ML estimates for known or invented materials.

At the ML-r2SCAN on a learned potential's paths level, Beᵢ migration in TiBe₈Si₇N₁₆ (Pna2₁) (ion charge: 2, path: the easiest) shows an Em of 0.80 eV. At the ML model of the study of adsorption in HSE06 (starting from r2SCAN's structures) level, the (100) surface of La₂GaRh₅B₂ (P4/mbm) shows a HSE06-calculated sulfur adsorption energy ΔE_S of -2.68 eV. At the ML-r2SCAN with HSE06 band edges level, C on O's site in Ba4GeBiOs2O12 (P2) (remark: further charges may be stable) shows a (0/-1) acceptor level above the valence band of 0.74 eV. According to ML-r²SCAN, Ga₂Cr₅O₃ (P3m1) has a predicted band-gap energy of 0.00 eV.